Values estimated by a neural network (not calculations).

ML-r2SCAN+rVV10 run on tetragonal K2Zn2Al7P9 (No. 127) finished: ΔE_f = -0.6 eV/atom
ML-r2SCAN+rVV10 run on CaPt2Bi3 (Pmc21) finished: ΔE_f = -0.5 eV/atom
ML-r2SCAN with HSE06's shift run on aluminum lanthanum silicon oxide glass (La/(Al+La+Si) = 0.29, Si/(Al+La+Si) = 0.21) (remark: a learned potential made the glass; this method failed a lab check) finished: estimated Tauc band gap = 6.3 eV
ML-r2SCAN run on triclinic Ti3Ge7Sb2O25 (No. 1) finished: ΔE_f = -2.1 eV/atom
ML-r2SCAN run on triclinic Co3MnSe4 (No. 1) finished: electrical resistivity at 300 K = 114 micro-ohm cm
ML-r2SCAN run on Rb2SiSbAs (Ibam) finished: isotropic average of the lattice thermal conductivity tensor at 300 K without isotopic disorder (phonon Boltzmann equation, r2SCAN meta-GGA) = 0.7 W/m·K
ML-r2SCAN run on Cs2GeSe3 (Imma) finished: ion-clamped dielectric constant (r²SCAN) = 3.9
ML-r2SCAN run on NbN on Si(110), with segregated S finished: interfacial energy γ = 0.2 J m-2